Estimates, from a fitted model

For MgBi2Te4, the room-temperature ML-estimated band gap is 0.52 electronvolts.